Estimates, from a fitted model

Columns: ML-estimated bulk modulus [gigapascals]; ML-estimated energy of formation [eV/at.]; ML-estimated tensile modulus [GPa]
Ca$_{0.9}$Ba$_{2.1}$MoNbO$_{8.5}$: 80 -2.96 115
BaC: 23.1 -0.17 28.2
Li$_2$Co(CS$_3$)$_2$: 21.8 -0.52 29.9
Al$_2$Te$_2$S: 30.5 -0.89 42.5
ZnGeSb$_2$: 57 -0.08 72
Pr$_4$SiO$_8$: 134 -3.68 142
PtS$_2$Zn: 83 -0.65 83
HfZrTiCo: 116 -0.26 99
MnAgAs [F$\bar{4}$3m]: 68 -0.13 71
Dy$_3$In$_{0.97}$Sc$_{0.03}$O$_{0.87}$: 86 -1.47 133
S$_{0.9}$Mo$_{0.1}$O$_2$: 12.7 -1.23 20.5
Mn0.9Fe0.1Al2O4: 200 -3.10 225
TiSbO3: 45.0 -2.39 81
Rb8Nb6O19: 42.5 -2.64 46.1
AuI$_3$: 13.0 -0.06 18.5
BeCuSb: 84 -0.06 124
Mo$_{0.9}$Ta$_{0.1}$: 259 -0.07 335
Zn2Pt0.75Ir0.25O4: 176 -1.31 139
LiY$_2$: 34.1 -0.01 37.4
Tm2Ru2O7: 200 -2.52 222
NaCu$_4$AsO$_7$: 68 -1.16 88
Bi6S: 37.7 -0.08 36.3
Ir$_3$Sb$_2$ [P4/mbm]: 194 -0.20 172
NdGa$_5$: 73 -0.43 97
Sr$_2$CaSi$_2$O$_7$ [P$\bar{4}$2$_1$m]: 99 -3.42 118
YNi$_2$B$_2$N [I4/mmm]: 196 -0.78 235
CeAl$_2$Ir: 113 -0.87 117
Er$_2$Zr$_4$H$_9$C$_{13}$N$_{21}$: 41.7 -0.44 50
Tb$_5$S$_7$: 89 -2.36 103
CZn2: 142 0.15 212
NaGaTi2O6: 123 -2.85 169
Hf0.98Mg0.02: 110 -0.05 140